Estimated by a model fitted to DFT

Q: What does ML-predicted r2SCAN+rVV10 give for the CaAl4O7(110) [C2/c]/RbLaO2(10-14) [R-3m] interface?
A: The ideal work of separation (W_sep) is 1.68 J/m^2.

Q: What does ML-predicted r2SCAN+rVV10 give for P-31c Ti3O(0001) on P63/mmc Ti2GaC(0001)?
A: The ideal work of separation (W_sep) is 4.47 J/m^2.

Task: estimate the ML-predicted r2SCAN+rVV10 result for the Re(0001) [P63/mmc]/YB12(100) [Fm-3m] interface.
Answer: ideal work of separation (W_sep) 4.78 J/m^2

Task: estimate the ML-predicted r2SCAN+rVV10 result for the Nb5N6(10-10) [P63/mcm]/ZrMo2(100) [Fd-3m] interface.
Answer: ideal work of separation (W_sep) 4.66 J/m^2

Task: estimate the ML-predicted r2SCAN+rVV10 result for the InF3(11-20) [R-3c]/MgTa2O6(100) [P42/mnm] interface.
Answer: ideal work of separation (W_sep) 1.79 J/m^2

Task: estimate the ML-predicted r2SCAN+rVV10 result for the Pt3Si(10-1) [C2/m]/Mg2Si(110) [Fm-3m] interface (remark: this method failed a lab check: work of separation).
Answer: ideal work of separation (W_sep) 2.87 J/m^2

Q: What does ML-predicted r2SCAN+rVV10 give for the TiC(100) [Fm-3m]/Cu2CdSnS4(001) [I-42m] interface (remark: this method failed a lab check: work of separation)?
A: The ideal work of separation (W_sep) is 0.85 J/m^2.

Q: What does ML-predicted r2SCAN+rVV10 give for the RuS2(100) [Pa-3]/CoAsS(100) [Pca21] interface?
A: The ideal work of separation (W_sep) is 2 J/m^2.